1. monoclinic CsAg3Te2 (C2/m), (10-1) surface plane: ML-RPBE E_ads(H) from RPBE 1.2 eV
2. SrxCa1−xZrO3 (x = 0.5)–SrxPb1−xZrO3 (x = 0.5) heterointerface, coherently strained to (001)-oriented SrTiO3: an ML model of a dielectric-dependent hybrid + SOC (remark: this method failed a lab check) valence band step from Sr0.5Pb0.5ZrO3 to Sr0.5Ca0.5ZrO3 -1.4 eV
3. Zr0.69B0.22P0.09 metallic glass: ML-r2SCAN (remark: a learned potential made the glass; the modulus is about 15% above a fully relaxed glass's) Young's modulus 113 GPa
4. monoclinic SrTl2Cl8 (P2/c): ML-r²SCAN+rVV10 estimated electronic band gap 2.4 eV
5. a-Te0.83Se0.17: ML-r²SCAN with HSE06's shift (remark: a learned potential made the glass; this method failed a lab check) estimated Tauc optical gap 0.5 eV
6. trigonal barium hydrogen sulfide (P-3m1): ML-r²SCAN+rVV10 effective mass of electrons 0.6 m_e
7. YCu3Te3 (R-3): ML-HSE06 optical dielectric constant 10
8. film of orthorhombic BaMgF4 (010) on cubic YN (100): ML-r²SCAN+rVV10 with HSE06 band edges valence band step from YN to BaMgF4 -6.3 eV